Neural-network predictions for real and hypothetical materials (not calculations)

At the ML-r2SCAN+rVV10 level, the AgMg(110)–Mg-terminated KMgF3(001) interface (remark: this method failed a lab check) shows a separation work of 0.55 J m⁻².

At the ML-r²SCAN level, neodymium iron garnet (Nd3Fe5O12) shows a G of 72 GPa.

At the ML-r²SCAN level, TiCr2Cu (Pmmn) shows a resistivity ρ at 300 K of 42.9 μΩ cm.

At the ML-HSE06 with spin–orbit coupling level, Ge/Al0.375Ga0.625As0.9375Sb0.0625 on InP(001) (remark: this method failed a lab check) shows a VBO (Ge relative to Al0.375Ga0.625As0.9375Sb0.0625) of 0.66 eV.

According to ML-r2SCAN+rVV10, the I4/mcm Ta2Si(112)/Pn-3m Ag2O(100) interface (remark: this method failed a lab check) has an ideal work of separation (W_sep) of 4.93 J m⁻².

At the ML-HSE level, a missing As atom (V(As)) in Be2Si2As3P (#5) (remark: further charges may be stable) shows an ε(+1/0) − Ev of 0.84 eV.

According to ML-r2SCAN+rVV10, the P6_3/mcm Hf5Si3(10-10)/Fm-3m NaCl(100) interface (remark: this method failed a lab check) has an ideal work of separation (W_sep) of 0.70 J m⁻².

At the ML-r²SCAN level, AsSeS (#12) shows an average lattice thermal conductivity κL at room temperature without isotope scattering (Boltzmann transport equation, r2SCAN) of 1.40 W m-1 K-1.

At the ML-HSE06 with spin–orbit coupling level, In0.3125Al0.6875As0.875Sb0.125/MgS0.375Se0.3125Te0.3125 on GaAs(001) (remark: this method failed a lab check) shows a VBO (In0.3125Al0.6875As0.875Sb0.125 relative to MgS0.375Se0.3125Te0.3125) of 1.04 eV.

According to ML-HSE, Hf3TiO8(11-2) surface (#2) (from the bulk band edges) has an ionisation energy of 8.00 eV.

According to ML-r²SCAN, CuGa5S8 (#5) has a G of 32.1 GPa.

At the ML-r²SCAN level, AlMo2Cl3(21-30) surface (#187) shows an E_surf of 0.03 J m⁻².

According to ML-r2SCAN+rVV10, BaCaCuGa(11-20) surface (#160) has a work function φ of 2.72 eV.

According to ML-r²SCAN, a dilute Cr dopant in fcc Rh has a solution enthalpy referenced to the pure solute element of -0.57 eV.

At the ML-r²SCAN level, K2Tl2Mo5O17 (#2) shows a hole mass of 5.1 m₀.

According to ML-r²SCAN, Pr5Co19B6(20-21) surface (#191) has an E_surf of 1.95 J m⁻².